Surrogate-model predictions for known or invented materials (not first-principles results):

With ML-r2SCAN+rVV10, we obtain for MgTl2SnGe5Te10 in I-42m a cohesive energy of 3.11 eV/atom.
Calculations on Ra4AsS2Cl in I4/mmm with ML-r2SCAN+rVV10 yield a cohesive energy of 4.29 eV/atom.
With ML-DFT (r2SCAN), we obtain for tetragonal Ge₂Pd₆Y in P4/mmm a cohesive energy of 4.67 eV/atom.
Calculations on Sb8P42H21S7N in C2 with ML-r2SCAN+rVV10 yield a cohesive energy of 3.22 eV/atom.
Calculations on Sr2Pt6Si in R-3m with ML-DFT (r2SCAN) yield a cohesive energy of 5.57 eV/atom.
Calculations on Ca4Sn5Ge3 in Cm with ML-DFT (r2SCAN) yield a cohesive energy of 3.49 eV/atom.
With ML-DFT (r2SCAN), we obtain for Mg2CrFeSi2C in Cm a cohesive energy of 4.15 eV/atom.
Calculations on rhombohedral Cs₄Gd₃Ni₂O₁₈V₄ in R3̄m with ML-DFT (r2SCAN) yield a cohesive energy of 5.68 eV/atom.
Calculations on hexagonal CaGa₆Ir₄ in P6̄m2 with ML-DFT (r2SCAN) yield a cohesive energy of 4.87 eV/atom.
Calculations on CsRbGeBr4 in I4mm with ML-r2SCAN+rVV10 yield a cohesive energy of 3.07 eV/atom.
With ML-DFT (r2SCAN), we obtain for tetragonal Ba₃Cu₈Ge₈Nd₃ in P4/mmm a cohesive energy of 4.17 eV/atom.
With ML-DFT (r2SCAN), we obtain for HfY2NbN4 in I4/mmm a cohesive energy of 6.82 eV/atom.